Q: What does ML-HSE06 give for NaLu2AgI4Cl4 [Pna21]?
A: The electronic contribution to the dielectric constant is 3.34.